Estimated by a model fitted to DFT

P6$_3$/mmc Sr(10$\bar{1}$0) on Fm$\bar{3}$m Co(110)
functional: surrogate r2SCAN+rVV10
work of separation per unit area: 2.4 J m⁻²

Pm$\bar{3}$m LuPd(110) on P6$_3$/mmc Nb$_4$AlC$_3$(0001)
functional: surrogate r2SCAN+rVV10
work of separation per unit area: 3.4 J m⁻²

P63/mcm Ti5Si3(10-10) on P-3m1 NiTe2(0001)
functional: surrogate r2SCAN+rVV10
work of separation per unit area: 2.5 J m⁻²

Cmcm LaRh(010) on Fm$\bar{3}$m NbC(100)
functional: surrogate r2SCAN+rVV10
work of separation per unit area: 1.7 J m⁻²